Estimates for ideal, clean interfaces

Formula & Theory & Remark & Work of separation per unit area [J m⁻²] \\
\hline
Pm-3m Ti$_3$AlN (110)/R-3c InF$_3$ (01-12) & estimated r2SCAN+rVV10 & this method failed a lab check: work of separation & 3.27 \\